Estimates from a network trained on simulations for known or invented materials (not calculations).

ML-r²SCAN+D3 run on non-crystalline Se0.78Si0.15As0.07 (remark: a learned potential made the glass) finished: formation energy = -0.15 eV atom⁻¹
ML-r2SCAN run on Ag2CdGeSe4 in I-42m, #121 finished: static k value = 12.1